Q: What does ML-HSE06 give for Rb2Ac4Ag8Te18Se3 (P2221)?
A: The predicted band gap is 0.22 eV.

Q: What does ML-r2SCAN give for P solute in Cu at 700 K?
A: The free energy of segregation to grain boundaries is -0.85 eV.

Q: What does ML-r2SCAN+rVV10 with HSE06 band edges give for Cu3Au(111) on Y2SiO5(−111) (X2 oxyorthosilicate structure)?
A: The electron barrier is 3.21 eV.

Task: estimate the ML-r2SCAN result for amorphous Si81Ni19 oxide (remark: a learned potential made the glass).
Answer: static dielectric constant 4.43

Task: estimate the ML-r2SCAN result for Sc4MoSi3 (I4/mcm).
Answer: plasma frequency 1.87 eV

Q: What does ML-RPBE give for the (1 1 1) surface plane of cubic Mg-Mn compound Mg7Mn (Fm-3m, cubic)?
A: The adsorption energy of C by RPBE is 2.95 eV.

Task: estimate the ML-HSE06 + SOC result for the InAs/Al0.875Ga0.125As0.125Sb0.875 heterojunction, strained to InAs (001) (remark: this method failed a lab check).
Answer: hole barrier from the first layer into the second -0.20 eV

Q: What does ML-r2SCAN with HSE06 band edges give for H at an interstitial site (H_{i}) in monoclinic RhSnS (rhodium tin sulfide) (P2_1/c, monoclinic) (remark: further charges may be stable)?
A: The transition level above valence band (+1/0) is 0.46 eV.